| Compound | Space group | System | Method | Remark | Result |
|---|---|---|---|---|---|
| Ge5Mn12 | I4/m | - | ML-r2SCAN meta-GGA | - | bulk modulus 79 GPa |
| YBeGaH2O5 | P-3m1 | - | ML-r2SCAN+rVV10 | - | energy of formation -2.39 eV per atom |
| Br14K2Sb2Sr3 | C2/m | - | ML-HSE06 hybrid DFT | - | estimated band gap 3.42 eV |
| KPbBiUO7 | Ama2 | (111) surface | ML-r2SCAN meta-GGA | - | surface energy 0.61 J/m² |
| a-Zr-Mo-N-W (7 at.% Mo, 4 at.% N and 2 at.% W, balance Zr) | - | - | ML-r2SCAN meta-GGA | a learned potential made the glass | formation energy 0.01 eV/atom |
| interface between HfOs and InP(001) | - | - | ML-r2SCAN with HSE06 band edges | this method failed a lab check | electron barrier 0.31 eV |
| amorphous aluminum phosphorus magnesium oxide (P/(Al+P+Mg) = 0.34, Mg/(Al+P+Mg) = 0.18) | - | - | ML-r2SCAN+rVV10 | a learned potential made the glass | Young's modulus 93 GPa |
| Ca6La3Cu2Ag | Pnma | - | ML-r2SCAN meta-GGA | - | energy of formation -0.06 eV per atom |
| C18H12O4S4 | P-1 | - | ML-r2SCAN+rVV10 | - | shear modulus 5.9 GPa |
| AlCu4Ga3S12Zn4 | P6_3/mmc | Cu hopping between interstitial positions, ion charge: 1, path: the easiest | ML-HSE06 on a learned potential's paths | - | migration barrier 0.20 eV |
| Cs2SeCl4 | P4/mmm | - | ML-HSEsol | - | electronic permittivity 2.78 |
| RhTi gate on HfO2 | - | - | ML-r2SCAN meta-GGA | a learned potential made the glass; this method failed a lab check | effective work function 3.82 eV |
| GaLa2Si2 | Immm | (123) surface | ML-r2SCAN meta-GGA | - | surface energy 0.87 J/m² |
| Mg3O10Ti2Zn3 | P3 | - | ML-r2SCAN meta-GGA | - | electronic permittivity by r2SCAN 4.28 |
| InP/Al0.5625Ga0.4375As0.875P0.125 on InP(001) | - | - | ML-HSE06 + spin-orbit coupling | this method failed a lab check | electron barrier from the first layer into the second 0.37 eV |
| Ge | Fd-3m | substitutional Al dopant | ML-HSE06 hybrid DFT | further charges may be stable | transition level above valence band (+1/0) 0.01 eV |
| Ac2PaPo6Rb2 | C2/m | - | ML-r2SCAN+rVV10 | - | mean electron mass 6.8 electron masses |
| amorphous Lu57Hf9Se34 | - | - | ML-r2SCAN+rVV10 | a learned potential made the glass | density 10.03 g/cm³ |
| MgSn(PO4)2 | C2/m | - | ML-r2SCAN meta-GGA | - | electronic permittivity by r2SCAN 2.88 |
| Mg3Te10W3Se2 | Pnma | - | ML-r2SCAN+rVV10 | - | hole mass 1.04 m_e |
| amorphous tantalum germanium silicon bismuth oxide (Ge/(Ta+Ge+Si+Bi) = 0.23, Si/(Ta+Ge+Si+Bi) = 0.21, Bi/(Ta+Ge+Si+Bi) = 0.13) | - | - | ML-r2SCAN+rVV10 | a learned potential made the glass | formation energy -2.56 eV/atom |
| Bi6Ga8In6Te5 | P-3m1 | - | ML-r2SCAN+rVV10 | - | bulk modulus 35.8 GPa |
| interface of PbZrxTi1−xO3 (x = 0.75) with SrSnO3 on PbSnO3(001) | - | - | an ML model of a dielectric-dependent hybrid + spin-orbit coupling | this method failed a lab check | hole barrier from the first layer into the second 1.46 eV |
| IrNiPdSc | Fm-3m | (221) surface | ML-DFT-LDA | - | work function 4.43 eV |